Machine-learning estimates, not calculations

Within estimated HSE06, the nearest-neighbour configuration of substitutional Li on the Hf site and one C atom in place of a host Hf atom in monoclinic HfO2 (remark: shallow levels aren't counted) is found to have a ε(-3/-5) referenced to the valence band edge of 4.88 eV.